Estimated by a model fitted to DFT

cementite-type Cr₃C (010) on top of trigonal Se (101̄0)
functional: surrogate r2SCAN+rVV10
remark: this method failed a lab check: work of separation
work of separation (WoS): 4.17 J m-2

hexagonal Be (0001) on top of cubic LuS (100)
functional: surrogate r2SCAN+rVV10
work of separation (WoS): 2.14 J m-2

TaN (101̄0) [P6̄2m] on top of cubic SrTl (111)
functional: surrogate r2SCAN+rVV10
work of separation (WoS): 2.8 J m-2

γ-Mg₂GeO₄ (111) on top of loellingite FeAs₂ (001)
functional: surrogate r2SCAN+rVV10
work of separation (WoS): 1.86 J m-2

α-W (110) on top of orthorhombic Ag₂BaSnS₄ (010)
functional: surrogate r2SCAN+rVV10
remark: this method failed a lab check: work of separation
work of separation (WoS): 2.36 J m-2

cubic BaO (100) on top of trigonal La₂O₂S (011̄1)
functional: surrogate r2SCAN+rVV10
work of separation (WoS): 0.84 J m-2

TaN (112̄0) [P6̄2m] on top of tetragonal BaTiO₃ (100)
functional: surrogate r2SCAN+rVV10
remark: this method failed a lab check: work of separation
work of separation (WoS): 0.89 J m-2

B32 LiGa (111) on top of α-Co₂Si (101)
functional: surrogate r2SCAN+rVV10
work of separation (WoS): 2.31 J m-2